crystal, symmetry, case, theory, remark, result
Zn0.5Cd0.5Se0.125Te0.875/AlAs0.3125Sb0.6875 on InAs(001), -, -, ML-HSE06 + spin-orbit coupling, -, predicted second layer's gap 1.41 eV
CaCuAl, Pnma, -, ML-r²SCAN, -, reflectance (450 nm) 61.3 %
YMo4Ga8, I4/mmm, -, ML-r²SCAN, -, largest spin moment within a sphere 0.56 μB
Ca4Ag3Sn, Pmm2, -, ML-r²SCAN, -, interband ε2 (3 eV) 4.77
Ba4Sr6Pd3Au6S2, R3m, -, ML-r2SCAN+rVV10, -, states at Fermi level 0.343 per eV per atom
SmBe2Cl7, P41212, -, ML-r2SCAN shifted to the HSE06 gap, -, birefringence at 589 nm 0.0093
Pd5Ag5B2, F-43m, -, ML-r²SCAN, -, Debye temperature 282 K
K2BaNp2O7, I4/mmm, -, ML-r²SCAN, -, distance to the next conduction band of its spin 0.01 eV
NaLiH10C12Cl4O10, Pmma, -, ML-r2SCAN+rVV10 shifted to the HSE06 gap, -, refractive index at long wavelengths 1.70
BaCa8Ag10F, Amm2, -, ML-r²SCAN, -, daylight through a 10 nm film 43.7 %
BaBi7, Cmce, -, ML-r2SCAN+rVV10, -, transverse sound speed 1.016 km/s
BeGaSiN3, Cc, "P dopant on a Si site, growth conditions giving the lowest defect formation energy", ML-r2SCAN with HSE06 band edges, further charges may be stable, formation energy with Fermi level at valence band top (charge +1) -2.43 eV